# Learned estimates of DFT results for known or invented materials (not first-principles results)

1. B2Ir (Cmcm): ML-DFT (r2SCAN) density 12.5 g/cm³
2. La2Ni2Al (#15): ML-DFT (r2SCAN) density 6.82 g/cm³